Estimated by a model fitted to DFT

- Pt(110)/TiO(001) stack: estimated r²SCAN+rVV10 separation work 4.4 J/m^2
- Re(0001) on top of Sr-terminated SrVO$_3$(001): estimated r²SCAN+rVV10 (remark: this method has passed no lab check, and failed one on pairs that react) ideal work of separation (W$_{sep}$) 1.2 J/m^2
- Sc$_3$InN(110)/Ba$_2$TiO$_4$(10$\bar{1}$) stack: estimated r²SCAN+rVV10 (remark: this method failed a lab check: work of separation) separation work 1.9 J/m^2
- RuO$_2$(100)/NbB(111) stack: estimated r²SCAN+rVV10 separation work 4.2 J/m^2
- P63/mmc Ti3SiC2(0001) on Fm-3m KI(100): estimated r²SCAN+rVV10 (remark: this method failed a lab check: work of separation) separation work 0.6 J/m^2
- Pm-3m PrCd(111) on Fm-3m Al(111): estimated r²SCAN+rVV10 separation work 2 J/m^2
- SrSn(010)/MgGeP$_2$(101) stack: estimated r²SCAN+rVV10 (remark: this method failed a lab check: work of separation) separation work 1.2 J/m^2
- BaHfN$_2$(001)/CsF(110) stack: estimated r²SCAN+rVV10 separation work 0.6 J/m^2
- P63/mmc Cd(10-11) on P42/mnm CrO2(110): estimated r²SCAN+rVV10 separation work 1.2 J/m^2
- Hf$_5$Te$_4$(110)/Ta$_2$Ni(211) stack: estimated r²SCAN+rVV10 separation work 2.4 J/m^2
- Ta$_2$GaC(0001)/RuGa$_2$(001) stack: estimated r²SCAN+rVV10 (remark: this method failed a lab check: work of separation) separation work 4.6 J/m^2
- R-3m PtCoO2(0001) on P63/mmc Mo2GaC(0001): estimated r²SCAN+rVV10 separation work 6.9 J/m^2
- Ti$_2$N(210)/Sr$_2$Nb$_5$O$_9$(001) stack: estimated r²SCAN+rVV10 separation work 2.5 J/m^2
- tetragonal MgF2(101)/hexagonal BaNiO3(10-10) junction: estimated r²SCAN+rVV10 separation work 0.6 J/m^2
- Au(111)/Ti$_8$Se$_3$(001) stack: estimated r²SCAN+rVV10 separation work 2.9 J/m^2
- Re(0001)/CdCN$_2$(01$\bar{1}$2) stack: estimated r²SCAN+rVV10 (remark: this method failed a lab check: work of separation) separation work 1.3 J/m^2
- Al(111)/ZrW$_2$(110) stack: estimated r²SCAN+rVV10 separation work 4.4 J/m^2
- Sr$_2$Ru$_3$O$_{10}$(10$\bar{1}$)/CrB$_4$(101) stack: estimated r²SCAN+rVV10 separation work 3.4 J/m^2
- Pm-3m ScAl3(100) on Pm-3m TmIn3(100): estimated r²SCAN+rVV10 separation work 2 J/m^2
- Pmmn Cu3Sn(001) on Pm-3m ScAl3(110): estimated r²SCAN+rVV10 separation work 2.2 J/m^2
- Rb$_2$HgO$_2$(110)/AuBr(001) stack: estimated r²SCAN+rVV10 separation work 0.2 J/m^2
- Pb(111) on YVO4(100) (zircon structure): estimated r²SCAN+rVV10 (remark: this method failed a lab check: a work of adhesion's change between two substrates) ideal work of separation (W$_{sep}$) 0.4 J/m^2
- P63/mmc Zr(10-10) on I41/amd CaCrO4(110): estimated r²SCAN+rVV10 (remark: this method failed a lab check: work of separation) separation work 5.7 J/m^2
- SrH$_2$(100)/polar orthorhombic ZrO$_2$(110) stack: estimated r²SCAN+rVV10 separation work 1.7 J/m^2